Rough figures, taken from calculations and perturbed at random

We ran approximate HSE06 on C on Si's site next to a vacancy of Si in 4H-SiC (P63mc) (remark: C_Si–v_Si can rearrange into a lower defect; v_Si can rearrange into a lower defect) and found that its E_bind ((C_Si-V_Si)^{2-} formed from C_Si^{0} + V_Si^{2-}, energy cost of separating the pair) is 0.24 eV.
When the Be_B–Si_B center in cubic BN is calculated with approximate HSE06, the E_bind (Fermi energy at mid-gap, energy cost of separating the pair) is 0.8 eV.
We ran approximate HSE06 on the Ga_Si–Ga_Si center in zinc blende Si0.5Ge0.5 (atomically ordered alloy) and found that its E_bind ((Ga_Si-Ga_Si)^{-} formed from Ga_Si^{-} + Ga_Si^{-} + h⁺, energy cost of separating the pair) is 0.12 eV.
When Ca on Ga's site next to Li on Ga's site in beta-Ga2O3 (C2/m) is calculated with approximate HSE06, the E_bind ((Ca_Ga-Li_Ga)^{0} formed from Ca_Ga^{-} + Li_Ga^{+}, energy cost of separating the pair) is 1.45 eV.
When N on O's site next to Ta on Hf's site in HfO2 (Pca21) is calculated with approximate HSE06 (remark: the host may rearrange around N_O–Ta_Hf(+6); N_O–Ta_Hf(+6) may not be converged; the host may rearrange around N_O(+7); N_O(+7) may not be converged), the E_bind (Fermi level at the host's own trapped hole's level, energy cost of separating the pair) is -0.78 eV.
When the Al_Zr–Y_Zr center in monoclinic ZrO2 is calculated with approximate HSE06 (remark: the host may rearrange around Al_Zr–Y_Zr(0)), the E_bind (neutral pair from neutral constituents, energy cost of separating the pair) is 1.66 eV.
We ran approximate HSE06 on As on Ga's site next to Cu on Ga's site in zinc-blende GaAs (F-43m) and found that its E_bind ((As_Ga-Cu_Ga)^{-} formed from As_Ga^{+} + Cu_Ga^{2-}, energy cost of separating the pair) is 0.68 eV.
When the Al_Si–B_Si center in Si is calculated with approximate HSE06 (remark: Al_Si–B_Si(0) may not be converged), the E_bind (Fermi energy at the valence band edge, energy cost of separating the pair) is 0.42 eV.
When the C_O–Cu_i center in low quartz (SiO2) is calculated with approximate HSE06 (remark: C_O–Cu_i(+3) may not be converged; the host may rearrange around C_O–Cu_i(+3)), the E_bind ((C_O-Cu_i)^{3+} formed from C_O^{2+} + Cu_i^{+}, energy cost of separating the pair) is -1.61 eV.
We ran approximate HSE06 on the Ta_Hf–V_Hf center in ordered Hf0.5Zr0.5O2 (Pc, monoclinic) (atomically ordered alloy) (remark: Ta_Hf–v_Hf(-5) may not be converged; v_Hf can rearrange into a lower defect) and found that its E_bind ((Ta_Hf-V_Hf)^{5-} formed from Ta_Hf^{-} + V_Hf^{4-}, energy cost of separating the pair) is -0.05 eV.
We ran approximate HSE06 on a vacancy of As next to a vacancy of B in cubic BAs (F-43m) (remark: v_As–v_B can rearrange into a lower defect; v_As(+1) can rearrange into a lower defect) and found that its E_bind ((V_As-V_B)^{0} formed from V_As^{+} + V_B^{-}, energy cost of separating the pair) is 2.52 eV.